A fitted model's guesses for real and hypothetical materials:

Q: What does an ML model of a learned potential give for glassy Al-Si-Sr-O (cation ratio Al:Si:Sr = 46:37:17)?
A: The density is 2.90 g/cm³.

Q: What does ML-r2SCAN give for CaNi₂B₆ (space group Immm)?
A: The estimated band gap is 0.00 eV.